Estimated by a model fitted to DFT

rutile SnO2 (P42/mnm), S on O's site next to interstitial vanadium (V, which isn't a vacancy) / ML-predicted HSE06 (remark: shallow levels aren't counted) / (+7/+5) transition level above the valence band: 0.1 eV
alpha-Al₂O₃, Fe-In pair (Fe_Al–In_Al) / ML-estimated HSE06 (remark: shallow levels aren't counted) / acceptor ionization energy (0/−1): 4.22 eV
monoclinic HfO2 (P21/c), I on O's site next to interstitial Li / ML-predicted HSE06 (remark: shallow levels aren't counted) / (0/−2) transition level above the valence band: 5.5 eV
wurtzite BeO (P6₃mc), B-Ni pair (B_Be–Niᵢ) / ML-HSE06 (remark: shallow levels aren't counted) / (−1/−3) transition level above the valence band: 8.05 eV
ZnGaInO₄ (P2/m), Li-Ti pair (Li_Ga–Ti_Zn), alloy with ordered site occupancy / surrogate HSE06 (remark: shallow levels aren't counted) / (+2/+1) double donor level above the valence band: 0.08 eV
ordered Hf₀.₅Zr₀.₅O₂ (Pc), Fe-Zn pair (Fe_Zr–Zn_Zr), alloy with ordered site occupancy / ML-HSE06 (remark: shallow levels aren't counted) / (−4/−5) transition level above the valence band: 5.48 eV
hexagonal La₂O₃ (P-3m1), Sb-Na pair (Sb_La–Naᵢ) / ML-HSE06 (remark: shallow levels aren't counted) / (−1/−3) transition level above the valence band: 5.06 eV
diamond cubic Si, Cu-Fe pair (Cuᵢ–Feᵢ) / estimated HSE06 (remark: shallow levels aren't counted) / (+1/0) donor level above the valence band: 0.92 eV
4H-SiC, As-Na pair (As_Si–Naᵢ) / surrogate HSE06 (remark: shallow levels aren't counted) / (+2/0) transition level above the valence band: 2.74 eV
monoclinic ZrO₂, Ba-Se pair (Ba_Zr–Se_O) / surrogate HSE06 (remark: shallow levels aren't counted) / (0/−2) transition level above the valence band: 2.28 eV
β-Si₃N₄, Y-N pair (Y_Si–Nᵢ) / ML-predicted HSE06 (remark: shallow levels aren't counted) / (−2/−4) transition level above the valence band: 4.43 eV
Si₂N₂O (Cmc2₁), Be-Mn pair (Be_Si–Mnᵢ) / ML-predicted HSE06 (remark: shallow levels aren't counted) / (+1/0) donor level above the valence band: 1.47 eV